| formula | symmetry | case | theory | isochoric heat capacity per unit volume [MJ/(m³ K)] |
|---|---|---|---|---|
| rhombohedral CsYbO2 | R-3m, No. 166 | 300 K | ML-r²SCAN | 2.05 |